Estimates for ideal, clean interfaces

Calculations on the Cr(110)/V2C(110) interface with ML-predicted r2SCAN+rVV10 (remark: this method has passed no lab check, and failed one on pairs that react) yield a work of separation of 3.95 J/m². Calculations on a ZrH2(112)/NbSi2(0001) stack with ML-predicted r2SCAN+rVV10 yield a work of separation of 2.85 J/m². Calculations on P-31m Ta2N(0001) on P6/mmm TaB2(0001) with ML-predicted r2SCAN+rVV10 yield a work of separation of 7.87 J/m². Calculations on the Pt(001)/OsO2(110) interface with ML-predicted r2SCAN+rVV10 (remark: this method has passed no lab check, and failed one on pairs that react) yield a work of separation of 2.08 J/m². With ML-predicted r2SCAN+rVV10, we obtain for a KMgH3(100)/CaS(100) stack a work of separation of 0.36 J/m². With ML-predicted r2SCAN+rVV10, we obtain for a hexagonal YSi2(10-10)/YGe3(010) stack a work of separation of 2.26 J/m². Calculations on a PdTe2(0001)/trigonal La2O3(01-11) stack with ML-predicted r2SCAN+rVV10 (remark: this method failed a lab check: work of separation) yield a work of separation of 0.53 J/m². With ML-predicted r2SCAN+rVV10, we obtain for a SrPd5(0001)/Th(111) stack a work of separation of 4.31 J/m². Calculations on a SnSb2Te4(0001)/CdCl2(0001) stack with ML-predicted r2SCAN+rVV10 yield a work of separation of 0.16 J/m². Calculations on a Rh(111)/CaMoO4(101) stack with ML-predicted r2SCAN+rVV10 (remark: this method failed a lab check: work of separation) yield a work of separation of 0.89 J/m². With ML-predicted r2SCAN+rVV10, we obtain for Fm-3m TaN(100) on C2/m TaAs2(10-1) a work of separation of 1.76 J/m². Calculations on P63/mmc Pt2Si3(0001) on R-3 SbI3(0001) with ML-predicted r2SCAN+rVV10 (remark: this method failed a lab check: work of separation) yield a work of separation of 0.36 J/m². Calculations on Pm-3m AuZn(100) on Cmcm BaPdS2(010) with ML-predicted r2SCAN+rVV10 (remark: this method failed a lab check: work of separation) yield a work of separation of 1.09 J/m². With ML-predicted r2SCAN+rVV10, we obtain for P4/nmm ZrSiS(001) on Fd-3m Gd2Ti2O7(100) (remark: this method failed a lab check: work of separation) a work of separation of 1.12 J/m². With ML-predicted r2SCAN+rVV10, we obtain for Fm-3m Pd(100) on P6/mmm YCo5(10-10) a work of separation of 3.91 J/m². Calculations on Y(0001) on La-ended La2SiO5(010) (X1 oxyorthosilicate structure) with ML-predicted r2SCAN+rVV10 (remark: this method failed a lab check: a work of adhesion's change between two substrates) yield a work of separation of 1.44 J/m². With ML-predicted r2SCAN+rVV10, we obtain for I4/mmm Mn2Au(110) on Fm-3m Al(110) a work of separation of 2.43 J/m². Calculations on the Hf(0001)/ZnO(10−10) interface with ML-predicted r2SCAN+rVV10 (remark: this method failed a lab check: a work of adhesion's change between two substrates) yield a work of separation of 2.93 J/m². With ML-predicted r2SCAN+rVV10, we obtain for a TaN(11-20) (P-62m)/SnS(100) stack (remark: this method failed a lab check: work of separation) a work of separation of 0.56 J/m². With ML-predicted r2SCAN+rVV10, we obtain for P63/mmc Ti(10-10) on P4mm PbTiO3(100) (remark: this method failed a lab check: work of separation) a work of separation of 3.41 J/m². With ML-predicted r2SCAN+rVV10, we obtain for a β-Co(100)/Gd2BiO2(101) stack a work of separation of 1.9 J/m². With ML-predicted r2SCAN+rVV10, we obtain for a MoGe2(001)/Ir(110) stack a work of separation of 4.67 J/m². Calculations on the Ga(010)/YB-terminated YB2(11−21) interface with ML-predicted r2SCAN+rVV10 (remark: this method has passed no lab check, and failed one on pairs that react) yield a work of separation of 1.99 J/m². Calculations on P21/c Pd7Se2(001) on Cmce Bi2TeO6(010) with ML-predicted r2SCAN+rVV10 (remark: this method failed a lab check: work of separation) yield a work of separation of 1.17 J/m².